Estimates, from a fitted model

Table. ML-estimated thermal conductivity [W/(m K)].
Au0.95Bi0.05SBr 0.81
Zn3SnO 18.4
Pd2BiLiS4 1.70
PbSe0.08S0.92 1.42
Zn2Mg4BaTe6Se 0.94
Fe2Ge2O7 8.4
VTb3O7 1.41
C2Co 37.2
GaN2 34.8
CdS3O10 1.64
Cd0.79Sr0.21F2 1.55
Pb0.01Sb0.99 15.6
Mg2Ge0.7Si0.3 3.88
BiCs3Se4 0.51
Nb2K2P2S11 1.34
NaYbCl4 1.21